Surrogate-model predictions

Pm3̄m VRh₃ (110)/I4/mcm TiSb₂ (101) by estimated r2SCAN+rVV10 → work of separation 3.56 J/m²
Cmcm HfGe2(010) on I4/mmm WSi2(110) by estimated r2SCAN+rVV10 → work of separation 3.32 J/m²
Al (111) deposited on Co2Si-structured Ni₂Si (101) by estimated r2SCAN+rVV10 (remark: this method has passed no lab check, and failed one on pairs that react) → work of separation 3.13 J/m²
Cmcm CaAg (010)/P4/nmm PbClF (001) by estimated r2SCAN+rVV10 (remark: this method failed a lab check: work of separation) → work of separation 1 J/m²
I4/mmm Pt₂Si (101)/Pm3̄m Ni₃Ge (110) by estimated r2SCAN+rVV10 → work of separation 4.08 J/m²
P6̄2m Pd₂Si (0001)/Fm3̄m Ar (111) by estimated r2SCAN+rVV10 (remark: this method failed a lab check: work of separation) → work of separation 0.24 J/m²
Pm3̄m AuZn (111)/Pmn2₁ Ag₃AsS₄ (010) by estimated r2SCAN+rVV10 (remark: this method failed a lab check: work of separation) → work of separation 1.08 J/m²
I4/mcm W₂B (101)/Fm3̄m LuS (100) by estimated r2SCAN+rVV10 → work of separation 3.07 J/m²
I4/mmm TiAl₃ (001)/Pna2₁ ZnGeN₂ (010) by estimated r2SCAN+rVV10 (remark: this method failed a lab check: work of separation) → work of separation 3.15 J/m²
P6̄m2 ZrTe (101̄1)/Pmmn Cu₃Sn (100) by estimated r2SCAN+rVV10 → work of separation 2.03 J/m²
P6₃/mmc Hf₃Al₃C₅ (0001)/Cmcm CrB (010) by estimated r2SCAN+rVV10 → work of separation 4.07 J/m²
Cmce Ga (111)/Ama2 Sr₂GeSe₄ (100) by estimated r2SCAN+rVV10 (remark: this method failed a lab check: work of separation) → work of separation 0.64 J/m²